Formula	Space group	System	Theory	Result
DyAuMg	P-62m	(11-21) surface	ML-r2SCAN	adsorption energy of H by r2SCAN -0.86 eV
GaAgSe2	P-6m2	(0001) surface	ML-RPBE	adsorption energy of O by RPBE 2.21 eV
triclinic Fe₃(SSe₄)₄·14H₂O	P1̄, No. 2	(102) facet	ML-RPBE	adsorption energy of H by RPBE 0.01 eV
Ti6CoSb2	P-62m	(30-32) surface	ML-RPBE	adsorption energy of N by RPBE -2.78 eV
orthorhombic NO₅Ta₂Y	Pna2₁, No. 33	(010) facet	ML-BEEF-vdW, on RPBE's structures	adsorption energy of CO by BEEF-vdW -0.63 eV
monoclinic ordered ZnCu₂Sn₀.₅Ge₀.₅SeS₃	C2/c, No. 15	(100) facet	ML-BEEF-vdW, on RPBE's structures	adsorption energy of H by BEEF-vdW 0.46 eV
rhombohedral Ca₆MgN₇Ni₂₁	R3̄, No. 148	(213̄1) facet	ML-RPBE	adsorption energy of O by RPBE -0.84 eV
AuPuBr6	C2/m	(001) surface	ML-RPBE	adsorption energy of H by RPBE 0.21 eV
tetragonal As₂BeSi	I4̄2d, No. 122	(100) facet	ML-r2SCAN	adsorption energy of F by r2SCAN -1.66 eV
Ta9Ir8AuIn2Sn7	I-4m2	(116) surface	ML-RPBE	adsorption energy of H by RPBE -0.70 eV
monoclinic NiPdSn₂	P2₁/m, No. 11	(111̄) facet	ML-r2SCAN	adsorption energy of F by r2SCAN -0.60 eV
orthorhombic FeGaMnS₄	Imma, No. 74	(011) facet	an ML model of the study of adsorption in HSE06 (starting from r2SCAN's structures)	adsorption energy of OH by HSE06 0.20 eV
hexagonal GdPd₂Zn₃	P6/mmm, No. 191	(101̄4) facet	ML-RPBE	adsorption energy of N by RPBE -0.55 eV
HfNb(PO4)3	P-3m1	(0001) surface	an ML model of the study of adsorption in HSE06+D4 (starting from r2SCAN's structures)	adsorption energy of C by HSE06+D4 4.70 eV
rhombohedral Al₄FeNi₂	R3̄m, No. 166	(101̄7) facet	ML-r2SCAN	adsorption energy of H by r2SCAN -0.61 eV
hexagonal AlN₃Ti₄	P6₃/mmc, No. 194	(101̄0) facet	an ML model of the study of adsorption in HSE06+D4 (starting from r2SCAN's structures)	adsorption energy of H by HSE06+D4 -0.92 eV
Mn2NiCu	I4/mmm	(101) surface	an ML model of the study of adsorption in HSE06+D4 (starting from r2SCAN+rVV10's structures)	adsorption energy of H by HSE06+D4 -0.70 eV
monoclinic KH₇C₃O₃	C2/m, No. 12	(101̄) facet	an ML model of the study of adsorption in HSE06+D4 (starting from r2SCAN's structures)	adsorption energy of F by HSE06+D4 1.30 eV
Li6Mo	P-1	(100) surface	ML-RPBE	adsorption energy of CO by RPBE -1.21 eV
tetragonal NTi₂Zr₂	P4/mmm, No. 123	(112) facet	an ML model of the study of adsorption in HSE06+D4 (starting from r2SCAN+rVV10's structures)	adsorption energy of O by HSE06+D4 -3.69 eV
orthorhombic As₃ScW	Cmcm, No. 63	(010) facet	an ML model of the study of adsorption in HSE06 (starting from r2SCAN's structures)	adsorption energy of O by HSE06 0.44 eV
Hf3Fe4As4	Pm	(100) surface	an ML model of the study of adsorption in HSE06+D4 (starting from r2SCAN's structures)	adsorption energy of H by HSE06+D4 -0.95 eV
cubic Ge₂Ni₆Sc₃	Im3̄m, No. 229	(110) facet	ML-RPBE	adsorption energy of H by RPBE -1.07 eV
rhombohedral Cu₃S₈	R3̄, No. 148	(101̄1) facet	an ML model of the study of adsorption in HSE06+D4 (starting from r2SCAN+rVV10's structures)	adsorption energy of O by HSE06+D4 1.67 eV